Surrogate-model predictions

Q: What does ML-predicted HSE06 give for a complex of a Ta-on-Al substitution and a N-on-O substitution (Ta_Al–N_O) in sapphire (alumina)?
A: The binding energy (positive if they attract) (N_O(+1) + Ta_Al(+2) → N_O–Ta_Al(+3)) is -0.55 eV.

Q: What does ML-predicted HSE06 give for O on C's site next to Sc on Si's site in 4H-SiC (P63mc)?
A: The binding energy (positive if they attract) (between neutral defects) is 3.86 eV.

Task: estimate the estimated HSE06 result for a vacancy of As next to interstitial Fe in zinc-blende GaAs (F-43m).
Answer: binding energy (positive if they attract) (v_As(+1) + Fe_i(0) → v_As–Fe_i(+1)) 1.17 eV

Q: What does ML-predicted HSE06 give for a complex of Se on a lattice site and Be on a lattice site (Se_Si–Be_Si) in diamond cubic silicon (#227)?
A: The binding energy (positive if they attract) (Be_Si(-2) + Se_Si(+2) → Be_Si–Se_Si(0)) is 2.11 eV.

Q: What does estimated HSE06 give for a complex of a Zn-on-Al substitution and a Re-on-Al substitution (Zn_Al–Re_Al) in 2H-aluminum nitride?
A: The binding energy (positive if they attract) (Re_Al(+1) + Zn_Al(-1) → Re_Al–Zn_Al(0)) is 0.67 eV.

Q: What does ML-predicted HSE06 give for Ag on Hf's site next to La on Hf's site in HfO2 (Pca21)?
A: The binding energy (positive if they attract) (Ag_Hf(-3) + La_Hf(-1) → Ag_Hf–La_Hf(-4)) is -0.19 eV.

Q: What does estimated HSE06 give for a complex of a Ge-on-Ga substitution and a Ga-on-N antisite (Ge_Ga–Ga_N) in wurtzite gallium nitride?
A: The binding energy (positive if they attract) (between neutral defects) is 2.04 eV.

Task: estimate the ML-estimated HSE06 result for a complex of a Na-on-Si substitution and a Be-on-Si substitution (Na_Si–Be_Si) in beta-silicon nitride.
Answer: binding energy (positive if they attract) (Be_Si(-1) + Na_Si(0) → Be_Si–Na_Si(-1)) 1.5 eV

Task: estimate the ML-HSE06 result for a complex of a Mg-on-B substitution and a F-on-N substitution (Mg_B–F_N) in h-boron nitride.
Answer: binding energy (positive if they attract) (F_N(+1) + Mg_B(-1) → F_N–Mg_B(0)) 3.75 eV

Q: What does ML-predicted HSE06 give for Ag on Hf's site next to Mg on Zr's site in HfZrO4 (Pc) (an ordered alloy)?
A: The binding energy (positive if they attract) (Ag_Hf(-1) + Mg_Zr(-2) → Ag_Hf–Mg_Zr(-3)) is 0.33 eV.